{"compound": "Fm-3m KF(100) on Fm-3m HfO2(110)", "method": "ML-r²SCAN+rVV10 with HSE06 band edges", "VBO (KF − HfO₂) [eV]": -3.42}
{"compound": "calcium molybdenum oxide (Ca₂Mo₃O₈)", "space_group": "P6₃mc, no. 186", "system": "for T = 300 K", "method": "ML-r²SCAN+U", "κ_lat without phonon-isotope scattering [W/(m K)]": 6.5}
{"compound": "Sc-Pd-Al compound Sc₂PdAl₈", "space_group": "P4/mmm, no. 123", "system": "(0 0 1) facet", "method": "ML-r2SCAN meta-GGA", "workfunction [eV]": 4.19}
{"compound": "yttrium magnesium germanide (YMg₃Ge)", "space_group": "P4/nmm, no. 129", "method": "ML-r2SCAN meta-GGA", "ρ(300 K) [micro-ohm cm]": 20.3}
{"compound": "MgTiIrAl", "space_group": "F-43m", "method": "ML-r2SCAN meta-GGA", "effective mass (holes) [m0]": 1.02}
{"compound": "melt-quenched amorphous tantalum-iron-selenium (28 at.% Ta, 22 at.% Fe and 50 at.% Se)", "method": "ML-r²SCAN+rVV10", "remark": "a learned potential made the glass", "modulus of elasticity [GPa]": 55}
{"compound": "orthorhombic BaAg₂(011)/tetragonal magnesium fluoride (110) interface", "method": "ML-r²SCAN+rVV10 with HSE06 band edges", "remark": "this method failed a lab check", "φ_Bn [eV]": 1.56}
{"compound": "zinc molybdenum fluoride (ZnMoF₆)", "space_group": "P4/mbm, no. 127", "method": "ML-r²SCAN+U", "bulk modulus [GPa]": 61}
{"compound": "Cd4Se3S", "space_group": "P-43m", "method": "ML-r2SCAN meta-GGA", "bulk modulus [GPa]": 54}
{"compound": "Cd₀.₆₈₇₅Zn₀.₃₁₂₅Se–In₀.₇₅Ga₀.₂₅As₀.₅P₀.₅ heterointerface, strained to InP (001)", "method": "ML-HSE06 + spin-orbit coupling", "remark": "this method failed a lab check", "CBO (In₀.₇₅Ga₀.₂₅As₀.₅P₀.₅ − Zn₀.₃₁₂₅Cd₀.₆₈₇₅Se) [eV]": -0.02}
{"compound": "monolayer MoSi2N4 on Ni(111)", "method": "ML-r²SCAN+rVV10 with HSE06 band edges", "remark": "this method failed a lab check", "φ_Bn [eV]": 0.23}
{"compound": "β-Al0.25In0.5Ga1.25O3/β-Al0.25Ga1.75O3 on β-Al0.25Ga1.75O3(001)", "method": "an ML model of a dielectric-dependent hybrid + spin-orbit coupling", "remark": "this method failed a lab check", "CBO (β-Al₀.₂₅Ga₁.₇₅O₃ − β-Al₀.₂₅In₀.₅Ga₁.₂₅O₃) [eV]": 0.42}
{"compound": "Pd-Y compound PdY", "space_group": "P31m, no. 157", "system": "(21̄1̄1) facet", "method": "ML-RPBE", "CO adsorption energy (RPBE) [eV]": -1.21}
{"compound": "hafnium zirconium oxide (Hf₂ZrO₆)", "space_group": "C2/m, no. 12", "system": "zirconium-site niobium (Nb_Zr)", "method": "ML-HSE06 hybrid DFT", "remark": "further charges may be stable", "E(0/-) - E_VBM [eV]": 4.64}
{"compound": "Zn₃Ba gate electrode on amorphous alumina", "method": "ML-r2SCAN meta-GGA", "remark": "a learned potential made the glass; this method failed a lab check", "effective work function [eV]": 3.29}
{"compound": "SnO(SeO4)", "space_group": "Pnma", "method": "ML-HSE06 hybrid DFT", "static k value": 7.7}
{"compound": "cubic carbon(100)/fluorite-type mercuric fluoride (100)", "method": "ML-r²SCAN+rVV10 with HSE06 band edges", "VBO (C − HgF₂) [eV]": 1.24}
{"compound": "rubidium magnesium indium chloride (RbMg₂In₂Cl₇)", "space_group": "C2/m, no. 12", "method": "ML-r²SCAN+rVV10", "heat of formation [eV atom⁻¹]": -1.84}
{"compound": "Hg₃S₂Cl₂", "space_group": "I2₁3, no. 199", "method": "ML-HSE06 hybrid DFT", "ε_∞": 4.80}
{"compound": "rhombohedral sodium yttrium sulfide (101̄4)/hexagonal molybdenum diselenide (0001)", "method": "ML-r²SCAN+rVV10 with HSE06 band edges", "VBO (NaYS₂ − MoSe₂) [eV]": -0.48}
{"compound": "melt-quenched amorphous Zr₂₈.₈Ta₃.₉O₆₇.₃", "method": "ML-r2SCAN meta-GGA", "remark": "a learned potential made the glass", "static dielectric constant": 23.8}
{"compound": "orthorhombic AlO₂H(100)/orthorhombic tantalum(V) nitride (110)", "method": "ML-r²SCAN+rVV10 with HSE06 band edges", "VBO (AlO₂H − Ta₃N₅) [eV]": -2.56}
{"compound": "ScTa₉Ti₁₇C₄N₅", "space_group": "Cm, no. 8", "method": "ML-PBEsol + spin-orbit coupling", "ρ(300 K) [micro-ohm cm]": 73}
{"compound": "orthorhombic gadolinium aluminate (110)/hexagonal InGaO₃(0001)", "method": "ML-r²SCAN+rVV10 with HSE06 band edges", "remark": "4f levels left out", "VBO (GdAlO₃ − InGaO₃) [eV]": 0.33}